Surrogate-model predictions

film of Ir(111) on rock salt-structured NbN(110) by surrogate r2SCAN+rVV10 (remark: this method has passed no lab check, and failed one on pairs that react) => work of separation 4.1 J m⁻²
rhombohedral RbTmS₂(0001)/monoclinic ZnWO₄(110) interface by surrogate r2SCAN+rVV10 => work of separation 0.5 J m⁻²
cubic YSe(100)/trigonal Ag₂F(01-11) interface by surrogate r2SCAN+rVV10 => work of separation 2.2 J m⁻²
cubic MgAu(100)/cubic CaO(100) interface by surrogate r2SCAN+rVV10 (remark: this method failed a lab check: work of separation) => work of separation 1.6 J m⁻²
cubic SrTl(111)/hexagonal Pt₂Si₃(0001) interface by surrogate r2SCAN+rVV10 => work of separation 1.8 J m⁻²
rhombohedral CaCN₂(01-12)/tetragonal InGaSb₂(112) [zincblende (110)] interface by surrogate r2SCAN+rVV10 => work of separation 0.3 J m⁻²
Pbcn Mo2C(111) on Fm-3m NbC(100) by surrogate r2SCAN+rVV10 => work of separation 3.4 J m⁻²
orthorhombic La₃TaO₇(001)/cubic AlP(110) interface by surrogate r2SCAN+rVV10 => work of separation 1.8 J m⁻²
AlB2-type YSi₂(11-20)/tetragonal Sn(110) interface by surrogate r2SCAN+rVV10 => work of separation 1.2 J m⁻²
Fm-3m Co(100) on R-3m NaErS2(10-14) by surrogate r2SCAN+rVV10 (remark: this method failed a lab check: work of separation) => work of separation 1.5 J m⁻²
Fm-3m HfB12(100) on I4/mcm Cr5B3(001) by surrogate r2SCAN+rVV10 => work of separation 6.3 J m⁻²
L12 VRh₃(100)/tetragonal TaMoN(001) interface by surrogate r2SCAN+rVV10 => work of separation 3 J m⁻²
tetragonal TiAl(110)/cubic ScPd₃(100) interface by surrogate r2SCAN+rVV10 => work of separation 4.8 J m⁻²
film of Pd(111) on B-terminated aluminium diboride-structured MgB₂(0001) by surrogate r2SCAN+rVV10 (remark: this method has passed no lab check, and failed one on pairs that react) => work of separation 4.4 J m⁻²
orthorhombic MoO₃(100)/rhombohedral CaCN₂(01-12) interface by surrogate r2SCAN+rVV10 => work of separation 0.5 J m⁻²
hexagonal NbB₂(11-20)/orthorhombic Ta₃N₅(110) interface by surrogate r2SCAN+rVV10 (remark: this method failed a lab check: work of separation) => work of separation 2.6 J m⁻²